- NaHfSe₂F in P2₁/m: ML-r2SCAN+rVV10 CBM effective mass 0.62 m_e
- NaAl(NH₂)₄ in C222₁: ML-DFT (r2SCAN) CBM effective mass 0.49 m_e